Machine-learning estimates, not calculations

[ML-predicted r2SCAN+rVV10] ScAl3 (100) (Pm-3m) on top of Pd4S (001) (P-421c): interface separation energy = 4.53 J/m2
[ML-predicted r2SCAN+rVV10] Pt3Sn(111) on Sc2Si2O7(110) (thortveitite structure) (remark: this method failed a lab check: a work of adhesion's change between two substrates): work of interfacial separation per unit area = 0.71 J/m2
[ML-predicted r2SCAN+rVV10] ZrB2 (0001) (P6/mmm) on top of B6O (0001) (R-3m) (remark: this method failed a lab check: work of separation): interface separation energy = 5.03 J/m2
[ML-predicted r2SCAN+rVV10] SrSn2As2 (0001) (R-3m) on top of LaZn5 (0001) (P6/mmm): interface separation energy = 1.03 J/m2
[ML-predicted r2SCAN+rVV10] LaMg3 (111) (Fm-3m) on top of TaAs2 (20-1) (C2/m): interface separation energy = 2.4 J/m2
[ML-predicted r2SCAN+rVV10] Ti5Si3 (0001) (P63/mcm) on top of Ag2BaS2 (0001) (P-3m1) (remark: this method failed a lab check: work of separation): interface separation energy = 2.51 J/m2
[ML-predicted r2SCAN+rVV10] NaCl (100) (Fm-3m) on top of BeTe (100) (F-43m): interface separation energy = 0.52 J/m2
[ML-predicted r2SCAN+rVV10] KNdS2 (0001) (R-3m) on top of Ac2O3 (0001) (P-3m1): interface separation energy = 0.3 J/m2
[ML-predicted r2SCAN+rVV10] Hf (0001) (P63/mmc) on top of InTe (111) (Fm-3m): interface separation energy = 2.3 J/m2
[ML-predicted r2SCAN+rVV10] CuAlTe2 (110) (I-42d) on top of ZnSb (010) (Pbca): interface separation energy = 0.57 J/m2
[ML-predicted r2SCAN+rVV10] NiMnSb (100) (F-43m) on top of ZnS (110) (F-43m) (remark: this method failed a lab check: work of separation): interface separation energy = 1.2 J/m2
[ML-predicted r2SCAN+rVV10] I-43d Cu15Si4(110) on P-6m2 WC(10-11): interface separation energy = 3.85 J/m2
[ML-predicted r2SCAN+rVV10] TaSi2 (0001) (P6422) on top of MgO2H2 (0001) (P-3m1) (remark: this method failed a lab check: work of separation): interface separation energy = 0.46 J/m2
[ML-predicted r2SCAN+rVV10] Ti (0001) bonded to baryte-structured BaSO4 (100) (remark: this method failed a lab check: a work of adhesion's change between two substrates): work of interfacial separation per unit area = 1.15 J/m2
[ML-predicted r2SCAN+rVV10] V2AlC (0001) (P63/mmc) on top of LaCuO2 (01-12) (R-3m) (remark: this method failed a lab check: work of separation): interface separation energy = 2.72 J/m2
[ML-predicted r2SCAN+rVV10] Ta2B (001) (I4/mcm) on top of Ru (0001) (P63/mmc): interface separation energy = 5.5 J/m2
[ML-predicted r2SCAN+rVV10] Co2FeSi (100) (Fm-3m) on top of SiO2 (100) (P41212) (remark: this method failed a lab check: work of separation): interface separation energy = 2.31 J/m2
[ML-predicted r2SCAN+rVV10] I-42d AgAlTe2(101) on R-3m KErTe2(0001): interface separation energy = 0.27 J/m2
[ML-predicted r2SCAN+rVV10] Pt3Sn(111) on NiSi(011) (MnP structure) (remark: this method has passed no lab check, and failed one on pairs that react): work of interfacial separation per unit area = 3.18 J/m2
[ML-predicted r2SCAN+rVV10] Pm-3m FeNi3(100) on Pm-3n Mo3Ge(100): interface separation energy = 4.94 J/m2
[ML-predicted r2SCAN+rVV10] Nb (100) (Im-3m) on top of Hf3AlN (001) (Cmcm): interface separation energy = 3.96 J/m2
[ML-predicted r2SCAN+rVV10] LaRh2 (111) (Fd-3m) on top of BaPdS2 (110) (Cmcm) (remark: this method failed a lab check: work of separation): interface separation energy = 1.66 J/m2
[ML-predicted r2SCAN+rVV10] LaMg2 (111) (Fd-3m) on top of Th (111) (Fm-3m): interface separation energy = 2.01 J/m2
[ML-predicted r2SCAN+rVV10] Co (100) (Fm-3m) on top of Ac (111) (Fm-3m): interface separation energy = 2.92 J/m2
[ML-predicted r2SCAN+rVV10] Rh (110) (Fm-3m) on top of TaSb2 (001) (C2/m): interface separation energy = 4.93 J/m2
[ML-predicted r2SCAN+rVV10] Nb3Ge (110) (Pm-3n) on top of SrZrN2 (10-14) (R-3m) (remark: this method failed a lab check: work of separation): interface separation energy = 2.07 J/m2
[ML-predicted r2SCAN+rVV10] Sr3BiN (110) (Pm-3m) on top of K2Pt (110) (Fm-3m): interface separation energy = 0.66 J/m2
[ML-predicted r2SCAN+rVV10] Dy (0001) (P63/mmc) on top of YGe (010) (Cmcm): interface separation energy = 2.28 J/m2
[ML-predicted r2SCAN+rVV10] Pnma MoGe2(001) on P21/m MoTe2(001): interface separation energy = 1.37 J/m2
[ML-predicted r2SCAN+rVV10] Pd (110) (Fm-3m) on top of Ru5Si3 (110) (Pbam): interface separation energy = 4.61 J/m2
[ML-predicted r2SCAN+rVV10] NaCl (110) (Fm-3m) on top of CaHCl (001) (P4/nmm): interface separation energy = 0.3 J/m2
[ML-predicted r2SCAN+rVV10] ZrNi3 (0001) (P63/mmc) on top of LaZn (100) (Pm-3m): interface separation energy = 3.1 J/m2